Approximate values from a learned model for known or invented materials

Li2Hf3Se7 (space group P-1)
functional: ML-HSE
estimated band gap: 1.56 eV

WCu2Ag2O6 (space group #8)
functional: ML-HSE
estimated band gap: 2.63 eV

PdB64 (space group #215)
functional: ML-HSE
estimated band gap: 1.00 eV

Cs2Cu3ScF12 (space group C2/m)
functional: ML-HSE
estimated band gap: 0.00 eV

Tl3YU2Te6 (space group C2/m)
functional: ML-HSE
estimated band gap: 1.02 eV

Cr2TiRbKS6 (space group #11)
functional: ML-HSE
estimated band gap: 1.84 eV

In6Fe4RhLi5 (space group #136)
functional: ML-HSE
estimated band gap: 0.00 eV

VRa2O2N2H (space group #19)
functional: ML-HSE
estimated band gap: 4.07 eV

InRb2SiCl7 (space group #225)
functional: ML-HSE
estimated band gap: 2.35 eV

MnB2C2 (space group #26)
functional: ML-HSE
estimated band gap: 0.63 eV

Sr3NaSiS3 (space group #50)
functional: ML-HSE
estimated band gap: 1.55 eV

ThHfCl8 (space group #229)
functional: ML-HSE
estimated band gap: 4.81 eV

Hf2YGeN4 (space group #35)
functional: ML-HSE
estimated band gap: 0.00 eV

C14H15N5S (space group #2)
functional: ML-HSE
estimated band gap: 3.40 eV

MoNF3 (space group #2)
functional: ML-HSE
estimated band gap: 3.81 eV

CrZnSF5 (space group #1)
functional: ML-HSE
estimated band gap: 2.88 eV

Hf2CdSrTe6 (space group #63)
functional: ML-HSE
estimated band gap: 0.70 eV

Ga3Al2Rb3K2Te10 (space group #198)
functional: ML-HSE06+D3
estimated band gap: 2.43 eV

V9Ta9BaO46 (space group #2)
functional: ML-DD-r2SCANH with spin-orbit coupling
estimated band gap: 4.66 eV

GaC3H7S2 (space group #2)
functional: ML-DD-RSH-CAM with spin-orbit coupling
estimated band gap: 6.47 eV

CaCdAsCl (space group R-3m)
functional: ML-HSE
estimated band gap: 1.76 eV

FrSbCl6 (space group C2/m)
functional: ML-HSE
estimated band gap: 3.08 eV

AlAs3O14P2 (space group #12)
functional: ML-DD-RSH-CAM with spin-orbit coupling
estimated band gap: 7.64 eV

Pt3MgS4 (space group #131)
functional: ML-G0W0 with spin-orbit coupling
estimated band gap: 1.38 eV